Estimates for ideal, clean interfaces

Crystal	Functional	Remark	Work of separation W_sep [J m-2]
Fm-3m Ir(110) on F-43m AlSb(110)	estimated r2SCAN+rVV10	this method failed a lab check: work of separation	3.4
F-43m VFeSb(110) on P63mc InN(11-20)	estimated r2SCAN+rVV10	-	2.27